{"compound": "CaLaYZn4", "space_group": "P1", "method": "ML-r2SCAN", "smallest intraband plasma frequency [eV]": 2.3}
{"compound": "Br4Gd3I8Rh", "space_group": "P1", "method": "ML-r2SCAN", "r2SCAN band gap before spin-orbit correction [eV]": 1.5}
{"compound": "Fe2Au2Mn7", "space_group": "C2/m", "method": "ML-r2SCAN", "remark": "probably metallic, and in good metals electrons carry most of the heat", "κ_ph,min [W/m·K]": 0.9}
{"compound": "CaCdHgMgO4", "space_group": "P6_3/mmc", "system": "T/K = 300", "method": "ML-r2SCAN", "percentage contribution of four-phonon processes to the scattering of heat-carrying phonons": 9}
{"compound": "BiGa5Sn2", "space_group": "Pbam", "method": "ML-r2SCAN", "imaginary part of the dielectric constant due to interband transitions at 1.5 eV": 47}
{"compound": "Ti2PtGe6", "space_group": "Pmma", "method": "ML-r2SCAN", "elastic modulus [GPa]": 187}
{"compound": "Ba2MgP2", "space_group": "Cmc2_1", "system": "T/K = 300", "method": "ML-r²SCAN+rVV10", "median relaxation time of heat-carrying phonons [ps]": 19}
{"compound": "Fe4Mg3N12Zn9", "space_group": "P1", "method": "ML-r2SCAN", "predicted V(dE_g/dV) [eV]": 0.9}